Surrogate-model predictions

Crystal & Symmetry & System & Method & Remark & Result \\
\hline
diamond cubic Si & Fd-3m & substitutional In on the Si site with Pd occupying one Si site as its nearest neighbour & ML-estimated HSE06 & shallow levels aren't counted & +1/0 thermodynamic level below the CBM 0.69 eV \\
zinc-blende GaAs & F-43m & single S atom replacing As next to Hf at a site normally held by Ga & ML-HSE06 & shallow levels aren't counted & depth of the +2/0 level below the CBM 0.31 eV \\
alpha-CaF2 & - & substitutional Te on the F sublattice beside Ba replacing a Ca atom & ML-estimated HSE06 & shallow levels aren't counted & +5/+3 thermodynamic level below the CBM 8.46 eV \\
HfO2 & Pca21 & substitutional Cd on the Hf site next to Lu on the Hf sublattice & ML-HSE06 & shallow levels aren't counted & ε(+1/0) measured down from the conduction band edge 5.54 eV \\
α-Al2O3 & R-3c & substitutional tin on the aluminum sublattice beside a germanium atom occupying an aluminum site & ML-estimated HSE06 & shallow levels aren't counted & -2/-4 thermodynamic level below the CBM 0.18 eV \\
rutile TiO2 & - & As on O's site next to Hf on Ti's site & ML-estimated HSE06 & shallow levels aren't counted & charge transition level (+5/+3) below the conduction band minimum 1.56 eV \\
2H-WSe2 & P63/mmc & complex of Cd in place of one W atom and the W vacancy & surrogate HSE06 & shallow levels aren't counted & depth of the -2/-3 level below the CBM 0.14 eV \\
monoclinic ZrO2 & - & Ca on Zr's site next to interstitial O & estimated HSE06 & shallow levels aren't counted & charge transition level (+1/0) below the conduction band minimum 4.37 eV \\
Hf0.5Zr0.5O2 in hafnia's polar orthorhombic form, with Hf and Zr in alternate (001) planes & - & Ca at a Hf site paired with the Zr vacancy & ML-HSE06 & shallow levels aren't counted & CBM-referenced depth of ε(-2/-3) 3.56 eV \\
rhombohedral LaAlO3 & R-3c & nearest-neighbour pair of the In-on-La substitution and one B atom in place of a host Al atom & ML-estimated HSE06 & shallow levels aren't counted & 0/-2 thermodynamic level below the CBM 0.05 eV \\
4H-SiC & - & In on C's site next to P on C's site & ML-predicted HSE06 & shallow levels aren't counted & energy of the +2/+1 transition below the conduction band bottom 2.45 eV \\
wurtzite ZnO & - & V_O defect and substitutional Mo on the Zn site side by side & ML-estimated HSE06 & shallow levels aren't counted & distance of the +2/+1 level below the conduction band 0.84 eV \\
bulk hexagonal BN & - & K on the B site paired with Si substituting for B & estimated HSE06 & shallow levels aren't counted & CBM-referenced depth of ε(+1/0) 3.92 eV \\
diamond (C) & - & Fe_i-Mn_i complex & ML-predicted HSE06 & shallow levels aren't counted & depth of the +3/+2 level below the CBM 4.6 eV \\
β-Ga2O3 & C2/m & Ta_Ga-H_i pair & surrogate HSE06 & shallow levels aren't counted & transition level below conduction band (+2/+1) 0.84 eV \\
β-Si3N4 & - & one As atom in place of a host N atom and the O_i defect side by side & ML-estimated HSE06 & shallow levels aren't counted & energy of the +1/0 transition below the conduction band bottom 4.74 eV \\
bixbyite In2O3 & Ia-3 & Na on In's site next to Zr on In's site & surrogate HSE06 & shallow levels aren't counted & +2/+1 level below the conduction band minimum 2.54 eV \\
wurtzite AlN & - & single Sb atom replacing Al directly beside the Ti-on-Al substitution & estimated HSE06 & shallow levels aren't counted & E_C − ε(-1/-2) 0.08 eV \\
tetragonal GeO2 & - & Sb occupying one Ge site adjacent to one Li atom in an interstitial position & ML-HSE06 & shallow levels aren't counted & charge transition level (+2/0) below the conduction band minimum 0.09 eV \\
wurtzite GaN & - & single In atom replacing Ga adjacent to the N monovacancy & ML-predicted HSE06 & shallow levels aren't counted & charge transition level (+1/0) below the conduction band minimum 0.3 eV \\